Estimated by a model fitted to DFT

3C-SiC, 1NN complex of the Be_Si substitutional defect with the Ge_C substitutional defect | ML-estimated HSE06 | fixed-charge binding energy (q = -1) 1.35 eV
monoclinic HfO2 (P21/c), Al on Hf's site next to interstitial O | estimated HSE06 | energy gain upon Al_Hf(-1) + O_i(-2) → Al_Hf–O_i(-3) 0.03 eV
α-Al2O3, lutetium at an aluminum site next to the oxygen vacancy | ML-HSE06 | energy lowering upon pairing, Lu_Al(0) + v_O(+2) → Lu_Al–v_O(+2) 0.81 eV
zinc-blende GaAs, lithium interstitial beside a carbon interstitial | estimated HSE06 | binding energy for C_i(-1) + Li_i(+1) → C_i–Li_i(0) 0.81 eV
bulk 2H-MoS2, complex of a nitrogen atom occupying a sulfur site and a fluorine interstitial | ML-estimated HSE06 (remark: shallow levels aren't counted) | transition level above valence band (-1/-2) 0.71 eV
Si (Fd-3m), Re on Si moving with a neighbouring V_Si carrying total charge -1, diamond-cubic | ML-r2SCAN | migration energy 2.08 eV
TiO2 (P42/mnm), F migration by the interstitial mechanism, rutile, charge +1 | estimated HSE06 | kinetic barrier to long-range diffusion 1.97 eV
c-In₂O₃, complex formed by nickel in an interstitial position and vanadium in an interstitial position | ML-DFT-HSE06 (remark: shallow levels aren't counted) | ε(5+/3+) − E_v 1.32 eV